Surrogate-model predictions

monoclinic HfO2 (P21/c), Ca on Hf's site next to Se on O's site | surrogate DFT-HSE06 | complex binding energy for neutral pair from neutral constituents (energy cost of separating the pair): 2.94 eV
zinc-blende gallium arsenide (F-43m), (Na_Ga + N_i) complex | surrogate DFT-HSE06 | complex binding energy for Na_Ga⁻ + N_i⁺ -> (Na_Ga-N_i)⁰ (energy cost of separating the pair): 1.1 eV